{"formula": "Fm-3m Ag(110) on Cmcm AgCuS(100)", "xc": "ML-r²SCAN+rVV10", "remark": "this method failed a lab check", "work of separation [J/m²]": 1.42}
{"formula": "Pm-3m TiTc(110) on Pmc21 AlLaN2(110) [wurtzite (10-10)]", "xc": "ML-r²SCAN+rVV10 with HSE06 band edges", "remark": "this method failed a lab check", "electron barrier [eV]": 0.60}
{"formula": "Ba2Al5Ag5Pt3Au9", "sg": "Cm", "xc": "ML-r2SCAN", "estimated band gap [eV]": 0.00}
{"formula": "BaHfV2O8", "sg": "P-3m1", "xc": "ML-r²SCAN and HSE06", "electronic permittivity": 3.41}
{"formula": "Sr2Zr3O8(11-2) surface", "sg": "C2/m", "xc": "ML-r2SCAN", "surface energy [J/m²]": 0.87}
{"formula": "Tl(0001)/Ti-terminated Ti3SiC2(0001) interface", "xc": "ML-r²SCAN+rVV10", "remark": "this method failed a lab check", "work of separation [J/m²]": 2.40}
{"formula": "cesium silver antimony chloride", "sg": "Fm-3m", "xc": "ML-HSE06", "estimated band gap [eV]": 2.09}
{"formula": "AgMg2InSe4(102) surface", "sg": "I-42m", "xc": "ML-RPBE", "adsorption energy of O by RPBE [eV]": 1.35}
{"formula": "Pnna GeAsSe(001) on Fm-3m NaH(100), fit 2", "xc": "ML-r²SCAN+rVV10 with HSE06 band edges", "valence offset (film less substrate) [eV]": -0.82}
{"formula": "Y3Ta8Ni3O26", "sg": "P3m1", "case": "iron on the tantalum site", "xc": "ML-r²SCAN with HSE06 band edges", "remark": "further charges may be stable", "transition level above valence band (+1/0) [eV]": 0.28}
{"formula": "BaZrxTi1−xO3 (x = 0.75)–LaScO3 heterointerface on Ba0.5Sr0.5TiO3(001)", "xc": "an ML model of a dielectric-dependent hybrid + spin-orbit coupling", "remark": "this method failed a lab check", "electron barrier from the first layer into the second [eV]": 2.10}
{"formula": "Sc9Ti16Si5B15", "sg": "P-3m1", "xc": "ML-r2SCAN", "plasma frequency [eV]": 2.19}
{"formula": "β-Al0.5In0.25Ga1.25O3–β-(AlxGa1−x)2O3 (x = 0.25) heterointerface on β-Al0.75In0.25GaO3(010)", "xc": "an ML model of a dielectric-dependent hybrid + spin-orbit coupling", "remark": "this method failed a lab check", "hole barrier from the first layer into the second [eV]": 0.03}
{"formula": "glassy Si30.2Ta9.5O12.7N47.6", "xc": "ML-r2SCAN", "remark": "a learned potential made the glass", "static dielectric constant": 11.0}
{"formula": "Co3Te4", "sg": "Cmmm", "xc": "ML-r2SCAN", "phonon-limited resistivity at 300 K [μΩ cm]": 37.6}
{"formula": "Na(110)/N-terminated Ta2N(−12−11) interface", "xc": "ML-r²SCAN+rVV10", "remark": "this method failed a lab check", "work of separation [J/m²]": 1.21}
{"formula": "CuCoGaSe4", "sg": "P4122", "xc": "ML-r2SCAN", "shear modulus [GPa]": 30.0}
{"formula": "La2BeO4", "sg": "P-1", "xc": "ML-r2SCAN", "electronic permittivity by r2SCAN": 4.16}
{"formula": "RbIO4", "sg": "I41/a", "case": "F on O's site", "xc": "ML-r²SCAN with HSE06 band edges", "remark": "further charges may be stable", "transition level above valence band (+1/0) [eV]": 2.42}
{"formula": "orthorhombic perovskite BaTiO3(100)/Si3Ge(112) [diamond structure (110)]", "xc": "ML-r²SCAN+rVV10", "remark": "this method failed a lab check", "work of separation [J/m²]": 1.52}
{"formula": "TiSc5Sb", "sg": "P4/mmm", "case": "(001) surface", "xc": "an ML model of the study of adsorption in HSE06+D4 (starting from r²SCAN+rVV10's structures)", "adsorption energy of CO by HSE06+D4 [eV]": -3.81}
{"formula": "film of Nb3Sn on Ge(001)", "xc": "ML-r2SCAN", "interface energy [J/m²]": 0.59}
{"formula": "C16H14Br2S2", "sg": "P1", "xc": "ML-HSE06", "estimated band gap [eV]": 3.75}
{"formula": "amorphous Ga17Se83 (at.%)", "xc": "an ML model of a learned potential", "density [g/cm³]": 4.30}